Predictions of a model fitted to DFT (not first-principles results):

orthorhombic U2O2Br5 (Cmmm, orthorhombic), (0 1 0) surface
functional: ML-DFT-r2SCAN
vacuum work function: 6.1 eV